Surrogate-model predictions

Calculations on orthorhombic SrCaSi(100) on top of cubic BaZrO3(100) with surrogate r²SCAN+rVV10 yield a work of separation W_sep of 1.6 J/m2. With surrogate r²SCAN+rVV10, we obtain for cubic NbRh3(110) on top of cubic Yb(100) a work of separation W_sep of 3.52 J/m2. With surrogate r²SCAN+rVV10, we obtain for orthorhombic ScGe(001) on top of monoclinic MoO2(10-1) a work of separation W_sep of 2.28 J/m2. With surrogate r²SCAN+rVV10, we obtain for the Ti(0001)/CoSi2(111) interface (remark: this method has passed no lab check, and failed one on pairs that react) a work of separation W_sep of 4.59 J/m2. With surrogate r²SCAN+rVV10, we obtain for monoclinic HfTe3(001) on top of cubic Y2C3(110) a work of separation W_sep of 1.77 J/m2. With surrogate r²SCAN+rVV10, we obtain for Pnma CaSnO3(100) on F-43m InSb(110) a work of separation W_sep of 0.79 J/m2. With surrogate r²SCAN+rVV10, we obtain for CuZn(110) on MgF2(100) (rutile structure) (remark: this method failed a lab check: a work of adhesion's change between two substrates) a work of separation W_sep of 0.28 J/m2. Calculations on cubic Rh(111) on top of tetragonal CuGaSe2(101) with surrogate r²SCAN+rVV10 (remark: this method failed a lab check: work of separation) yield a work of separation W_sep of 2.03 J/m2. Calculations on rhombohedral Y2C(0001) on top of cubic ZrCoBi(100) with surrogate r²SCAN+rVV10 (remark: this method failed a lab check: work of separation) yield a work of separation W_sep of 2.21 J/m2. With surrogate r²SCAN+rVV10, we obtain for cubic SmRh(110) on top of cubic SrTl(110) a work of separation W_sep of 1.69 J/m2. With surrogate r²SCAN+rVV10, we obtain for R-3m KErTe2(10-11) on P63/mmc SrAgP(10-10) a work of separation W_sep of 0.75 J/m2. With surrogate r²SCAN+rVV10, we obtain for cubic Co2FeAl(100) on top of cubic RbF(100) (remark: this method failed a lab check: work of separation) a work of separation W_sep of 0.36 J/m2. With surrogate r²SCAN+rVV10, we obtain for cubic Cr(111) on top of cubic Cs(111) a work of separation W_sep of 0.57 J/m2. With surrogate r²SCAN+rVV10, we obtain for the Fe(110)/Y2SiO5(−111) interface (remark: this method failed a lab check: a work of adhesion's change between two substrates) a work of separation W_sep of 1.38 J/m2. With surrogate r²SCAN+rVV10, we obtain for orthorhombic Co2Si(100) on top of hexagonal Dy(0001) a work of separation W_sep of 4.08 J/m2. With surrogate r²SCAN+rVV10, we obtain for tetragonal RbN3(001) on top of cubic PbS(100) a work of separation W_sep of 0.33 J/m2. Calculations on monoclinic Ni3Sn4(100) on top of cubic ZrRh3(100) with surrogate r²SCAN+rVV10 yield a work of separation W_sep of 3.73 J/m2. Calculations on monoclinic Cu6Sn5(100) on top of rhombohedral BaTiF6(01-12) with surrogate r²SCAN+rVV10 (remark: this method failed a lab check: work of separation) yield a work of separation W_sep of 0.42 J/m2. Calculations on the Ca(001)/TiAl-terminated Ti3AlC(001) interface with surrogate r²SCAN+rVV10 (remark: this method has passed no lab check, and failed one on pairs that react) yield a work of separation W_sep of 1.47 J/m2. With surrogate r²SCAN+rVV10, we obtain for hexagonal Mo2GaC(0001) on top of tetragonal Hf2Ge(101) a work of separation W_sep of 4.39 J/m2. With surrogate r²SCAN+rVV10, we obtain for orthorhombic TiSi(210) on top of tetragonal TeO2(100) (remark: this method failed a lab check: work of separation) a work of separation W_sep of 1.24 J/m2. Calculations on cubic ScPt3(111) on top of hexagonal SrPd5(0001) with surrogate r²SCAN+rVV10 yield a work of separation W_sep of 3.61 J/m2. With surrogate r²SCAN+rVV10, we obtain for cubic ZrIr3(100) on top of monoclinic BiO2(111) (remark: this method failed a lab check: work of separation) a work of separation W_sep of 5.44 J/m2. Calculations on tetragonal TiAl3(001) on top of hexagonal Pt2Si3(10-10) with surrogate r²SCAN+rVV10 yield a work of separation W_sep of 2.97 J/m2.